This document contains no calculations or measurements, only machine-learned estimates of what each named method would give. Some random noise has been added.

The ML-estimated r2SCAN number for the interface segregation energy (referenced to the dopant inside the semiconductor, negative if the best interface site attracts it) of amorphous Y2Zr2O7 on Si3Ge(001) with the P-on-Si substitution at the interface (remark: an idealized interface; a learned potential made the glass) is -0.67 eV.
For a substitutional Zn atom at an interface site in the Ir/Si(001) stack (remark: an idealized interface), the ML-estimated r2SCAN interfacial segregation energy (energy at the preferred interface site, taking the semiconductor interior as zero) is -2.38 eV.
At the ML-estimated HSE06 level, the pairing energy (isolated neutral defects minus neutral pair, positive if bound) for a vacancy left by a missing N atom and the Pd_Ga substitutional defect in adjacent positions in the wurtzite GaN lattice is 2.8 eV.
Density functional theory with ML-estimated HSE06 puts the binding energy (separated minus paired, all defects neutral) for a single Cr atom replacing Zn paired with an interstitial Mo atom at nearest-neighbour distance in zinc-blende ZnTe at 2.3 eV.
In this work, the segregation energy (dopant energy at the best interface site minus that inside the semiconductor) for the B interstitial at the interface of amorphous Al2Mg2O5 on Si(001) (remark: an idealized interface; a learned potential made the glass) at the ML-estimated r2SCAN level is about -1.4 eV.
At the ML-estimated r2SCAN level, the energy of segregation (dopant at the optimal interface site minus dopant in the semiconductor) for substitutional P on the Ge site at the plane of contact between W (bcc) and Ge(110) (remark: an idealized interface) is -1.6 eV.
ML-estimated HSE06 puts the binding energy (energy released when two neutral defects form a neutral pair) for an extra Zn atom between lattice sites immediately neighbouring one Ta atom in an interstitial position in Cu2O (Pn-3m) at 1.1 eV.
Applied to an interface between Hf2Ga3 (relaxed from COD 1522706) and Si(110) containing interstitial Cr (remark: an idealized interface), ML-estimated r2SCAN gives the interface segregation energy (referenced to the dopant inside the semiconductor, negative if the best interface site attracts it) as -3.6 eV.
The ML-estimated r2SCAN prediction for the interfacial segregation energy (energy at the preferred interface site, taking the semiconductor interior as zero) of a single Fe interstitial at the interface of Ge(001) with an overlayer of Y (hcp) (remark: an idealized interface) is -2.0 eV.
For the relaxed film-substrate work of separation for the Au(111)/O-ended PtCoO2(0001) (delafossite structure) junction incorporating 6.3e14 O atoms per square centimetre (remark: not checked against measurements), the ML-estimated r2SCAN value is 0.37 J/m2.
The ML-estimated HSE06 result for the pair binding energy of the nearest-neighbour pair of the V_Al defect and the Sr_Al substitutional defect in Al2O3 (R-3c) (remark: all defects neutral) is about 0.2 eV.
With exchange and correlation described by ML-estimated r2SCAN, the segregation energy (minimum dopant energy over interface sites minus its energy within the semiconductor) for interstitial O in the interfacial region of HfGe2/Si(110) (remark: an idealized interface) is about -0.8 eV.
With exchange and correlation described by ML-estimated r2SCAN, the energy of segregation (dopant at the optimal interface site minus dopant in the semiconductor) for the Mg_Si substitutional defect at an interface site in the Sc5Si3/Si(111) stack (remark: an idealized interface) is about -1.7 eV.
The entry for the Sn (white tin)/Si(111) heterointerface hosting one vanadium atom in an interstitial position (remark: an idealized interface) records the ML-estimated r2SCAN interface segregation energy (referenced to the dopant inside the semiconductor, negative if the best interface site attracts it) as about -1.3 eV.
For a system consisting of Sb substituting for N next to Hf on the Al sublattice in AlN (P63mc), the ML-estimated HSE06 complex binding energy (sum of the two neutral formation energies minus that of the neutral pair) is -0.01 eV.
In ML-estimated HSE06, the incremental binding energy (separate cluster and interstitial minus the combined complex, all neutral) associated with the defect in silicon made by adding an extra Zn atom between lattice sites to a vacant site bordered by four Te in substitutional positions is about 0.4 eV.
Density functional theory with ML-estimated HSE06 puts the pair binding energy for the 1NN complex of C at a site normally held by Ge with a substitutional Sb atom in germanium (remark: all defects neutral) at about 0.0 eV.
[ML-estimated HSE06] The defect-pair binding energy for the Li_Si substitutional defect with interstitial Al as its nearest neighbour in SiGe, ordered as zinc blende (the real alloy is random) (remark: all defects neutral) is 2.96 eV.
